Task: estimate the ML-r2SCAN with HSE06 band edges result for the Ca₅Ge₃/6H-SiC(0001̄) interface (remark: this method failed a lab check).
Answer: n-type barrier height 2.26 eV

Q: What does ML-r2SCAN give for a dilute S solute in Ti (P63/mmc)?
A: The solution energy relative to the elemental solute is -1.33 eV.

Q: What does ML-r2SCAN+rVV10 give for amorphous Zn74In21Ga5 oxide (remark: a learned potential made the glass)?
A: The energy of formation from the elements is -1.61 eV per atom.

Task: estimate the ML-r2SCAN result for Y in dilute solid solution in alpha-W.
Answer: solution energy relative to the elemental solute 2.49 eV

Task: estimate the ML-HSE06 with spin–orbit coupling result for AlGaAs (Al fraction 0.375)/SiGe (Ge fraction 0.375), strained to ZnSe (001) (remark: this method failed a lab check).
Answer: barrier height for electrons going from Al₀.₃₇₅Ga₀.₆₂₅As to Si₀.₆₂₅Ge₀.₃₇₅ -0.52 eV

Task: estimate the ML-HSE06 result for Ca2 O5 Pb2 (Cmcm, #63).
Answer: predicted VBM–CBM gap 1.96 eV

Task: estimate the ML-r2SCAN+rVV10 result for Sr2InAlS5 (P21/c).
Answer: hole effective mass mp* 2.65 m0

Q: What does ML-r2SCAN+U and HSE06 give for Dy2CuMnO6 (Pc)?
A: The static k value is 17.2.

Task: estimate the ML-PBEsol with spin–orbit coupling result for Au1 Ba1 Sn1 (P6₃/mmc, #194).
Answer: electron-phonon resistivity at 300 K 64 micro-ohm cm

Task: estimate the ML-DD-r2SCANH with spin-orbit coupling result for F12 K2 Rh3 Tl1 (R3̄m, #166).
Answer: predicted VBM–CBM gap 4.48 eV

Q: What does ML-r2SCAN give for W₅₅Fe₂₅Ir₈B₁₂ glass (at.%) (remark: a learned potential made the glass)?
A: The volumetric mass density is 15.67 g/cm3.

Task: estimate the ML-r2SCAN+rVV10 result for C₆H₇NiO (P1̄, #2).
Answer: predicted VBM–CBM gap 1.73 eV

Q: What does ML-r2SCAN+U give for the (1 1 0) surface of Ga12 Mg1 O29 Si1 V4 (P1, #1) (from the bulk band edges)?
A: The VBM depth below vacuum is 6.01 eV.

Task: estimate the ML model of the study of adsorption in HSE06 (starting from r2SCAN's structures) result for the (0 0 1) surface of Ag1 Cd1 Sb1 (P4/nmm, #129).
Answer: HSE06 adsorption energy of O 1.85 eV

Task: estimate the ML-r2SCAN result for the ZrGe/GaN(0001̄) interface.
Answer: specific interfacial energy 0.89 J m⁻²

Q: What does ML-r2SCAN give for the (1 0 0) surface of Co1 In5 La1 (P4/mmm, #123)?
A: The γ_surf is 0.91 J m⁻².